# Predictions of a model fitted to DFT for possibly hypothetical materials (not calculations)

ML-r2SCAN run on AlCdCo2 in P-6, #174 finished: formation energy = 0.01 eV per atom
ML-r2SCAN run on SnMgO3 in I4/mcm, #140 finished: static dielectric constant = 30.6
ML-r2SCAN run on PdLa2 in Pnma, #62, (011) surface finished: work function = 2.63 eV
ML-r2SCAN+rVV10 run on CuTe4H6Se3O3 in P-1, #2 (remark: without LO-TO splitting) finished: highest zone-center phonon frequency = 3360 cm⁻¹